Machine-learning estimates, not calculations

With estimated HSE06 hybrid DFT, we obtain for the vacancy-scandium pair (V_Si–Sc_Si) in α-quartz SiO2 (remark: shallow levels aren't counted) a (+1/0) CTL above the VBM of 1.05 eV.
With estimated HSE06 hybrid DFT, we obtain for B on Hf's site next to Mg on Hf's site in monoclinic HfO2 [P21/c] (remark: shallow levels aren't counted) a (+1/0) CTL above the VBM of 0.77 eV.
Calculations on the zinc-lithium pair (Zn_Al–Li_Al) in α-Al2O3 [R-3c] with ML-HSE06 hybrid DFT (remark: shallow levels aren't counted) yield a (−1/−2) CTL above the VBM of 1.65 eV.
With surrogate HSE06 hybrid DFT, we obtain for a vacancy of O next to interstitial Be in monoclinic ZrO2 [P21/c] (remark: shallow levels aren't counted) a (+2/0) CTL above the VBM of 4.4 eV.